This document contains no calculations or measurements, only machine-learned estimates of what each named method would give. Some random noise has been added.

Method: ML-estimated r2SCAN meta-GGA; property: segregation energy (final minus initial energy as the dopant leaves the semiconductor interior for the best interface site); structure: one Al atom in place of a host Si atom at the boundary between Si(110) and a film of NbPt₂ (remark: an idealized interface); value: -2.01 eV.
When an interstitial Li atom at the junction of amorphous La₂O₃ and Si(100) (remark: an idealized interface; a learned potential made the glass) is treated with ML-estimated r2SCAN meta-GGA, the interfacial segregation energy is -1.8 eV.
We consider a single Al interstitial located at the Si₃Ge(001)/amorphous Y₂Zr₂O₇ boundary (remark: an idealized interface; a learned potential made the glass), for which the ML-estimated r2SCAN meta-GGA solute segregation energy (energy with the dopant at its preferred interface site less that with it in the semiconductor) is -1.7 eV.
Estimated dopant segregation energy (best interface site relative to the semiconductor interior, negative if the interface is preferred) for the Zr₆FeAl₂/Si(100) interface with S substituting for Si (remark: an idealized interface) (ML-estimated r2SCAN meta-GGA): -3.7 eV.
Going by ML-estimated r2SCAN meta-GGA, the solute segregation energy (energy with the dopant at its preferred interface site less that with it in the semiconductor) for one Be atom in place of a host Si atom in the interfacial region of ZrGe₂/Si(100) (remark: an idealized interface) should be -1.2 eV.
Modelling an interstitial Co atom at the VN/Si(110) interface (remark: an idealized interface) with ML-estimated r2SCAN meta-GGA, one finds that the dopant segregation energy is -1.1 eV.
If ML-estimated r2SCAN meta-GGA is used for one Au atom in an interstitial position at the boundary between Si(100) and a film of Cr₃Si (remark: an idealized interface), the resulting segregation energy (energy change on moving the dopant from inside the semiconductor to its most stable interface site) is about -1.8 eV.
For reference, the ML-estimated r2SCAN meta-GGA segregation energy (dopant energy at the best interface site minus that inside the semiconductor) for S occupying one Si site placed at the TiNi₃-on-Si(111) interface (remark: an idealized interface) is -2.0 eV.
Evaluating the bulk-to-interface segregation energy for one Zr atom in an interstitial position located at the Si(110)/Ca boundary (remark: an idealized interface) with ML-estimated r2SCAN meta-GGA gives -0.73 eV.
ML-estimated r2SCAN meta-GGA dopant segregation energy for the N_Ge substitutional defect in the interfacial region of Zn/Ge(100) (remark: an idealized interface): about -2.0 eV.
For the segregation energy (negative when the best interface site is more stable than a site inside the semiconductor) of the C_Ge substitutional defect sitting between the TiNiGa film and the Ge(110) surface (remark: an idealized interface), ML-estimated r2SCAN meta-GGA yields about -2.8 eV.
Entry for S on a host lattice site at the Cr₃Si/Si(110) interface (remark: an idealized interface): ML-estimated r2SCAN meta-GGA minimum segregation energy (interface minus semiconductor interior, at the most favourable site) = -2.1 eV.
The ML-estimated r2SCAN meta-GGA functional places the interfacial segregation energy (energy at the preferred interface site, taking the semiconductor interior as zero) for the Zn interstitial at the interface between YRh and Si(100) (remark: an idealized interface) at about -2.7 eV.
Entry for a substitutional Te atom at the Si(110) face beneath a layer of EuSi₂ (remark: an idealized interface): ML-estimated r2SCAN meta-GGA best-site segregation energy (interface minus semiconductor interior) = -2.8 eV.
In this work, the interface segregation energy (referenced to the dopant inside the semiconductor, negative if the best interface site attracts it) for an interface between amorphous Zr₀.₉Y₀.₁O₁.₉₅ and Si(100) containing an interstitial S atom (remark: an idealized interface; a learned potential made the glass) at the ML-estimated r2SCAN meta-GGA level is -2.14 eV.
Question: For Mo at an interstitial site at the boundary between Si(100) and a film of ScGe (CrB type) (remark: an idealized interface), what is the segregation energy (energy change on moving the dopant from inside the semiconductor to its most stable interface site) in ML-estimated r2SCAN meta-GGA? Answer: about -2.62 eV.
